Estimated by a model fitted to DFT

Compound, Theory, Remark, W_sep [J m-2]
P63/mmc Ti(0001) on Fm-3m KBr(110), estimated r²SCAN+rVV10, this method failed a lab check: work of separation, 0.65
Ba3P4 (100)/FeSi (100) interface, estimated r²SCAN+rVV10, -, 1.98
Al6Ge5 (10-11)/ZnGeN2 (010) interface, estimated r²SCAN+rVV10, -, 2.54
P63/mcm Ti5Si3(10-11) on P63/mmc Ti2AlN(10-10), estimated r²SCAN+rVV10, -, 2.33
NiSi2 (110)/YIr2 (111) interface, estimated r²SCAN+rVV10, -, 3.44
CoSn2 (110)/Ti2AlC (0001) interface, estimated r²SCAN+rVV10, -, 3.56
Pa-3 CuS2(100) on P21/m ZrTe3(001), estimated r²SCAN+rVV10, -, 0.31
Ibam Ti6Ge5(010) on Pm-3m LaZn(100), estimated r²SCAN+rVV10, -, 2.75
MoP (10-11)/SeO2 (100) interface, estimated r²SCAN+rVV10, this method failed a lab check: work of separation, 1.27
MgS (100)/Ba2NF (10-14) interface, estimated r²SCAN+rVV10, -, 0.74
LaCd (100)/YIr2 (111) interface, estimated r²SCAN+rVV10, -, 3.35
P6/mmm LaCu2(0001) on R-3m Tl2O(0001), estimated r²SCAN+rVV10, this method failed a lab check: work of separation, 1.04
Nb3Se4 (11-20)/HfSiS (001) interface, estimated r²SCAN+rVV10, -, 0.52
HoMg (110)/α-W (100) interface, estimated r²SCAN+rVV10, -, 3.68
tetragonal GeO2 (101)/Se (10-10) interface, estimated r²SCAN+rVV10, -, 0.38
Ag2ZnSiS4 (010)/PrOI (001) interface, estimated r²SCAN+rVV10, -, 0.25